YInO3/Ba0.5Sr0.5Hf0.75Ti0.25O3 on Ba0.5Sr0.5Zr0.25Hf0.75O3(001) by an ML model of a dielectric-dependent hybrid+SOC (remark: this method failed a lab check) → barrier height for electrons going from YInO3 to Ba0.5Sr0.5Hf0.75Ti0.25O3 -0.3 eV
β-AlGaO3/β-(Al0.75In0.25)2O3 heterojunction, coherently strained to (001)-oriented β-Al0.5Ga1.5O3 by an ML model of a dielectric-dependent hybrid+SOC (remark: this method failed a lab check) → barrier height for electrons going from β-AlGaO3 to β-Al1.5In0.5O3 -0.2 eV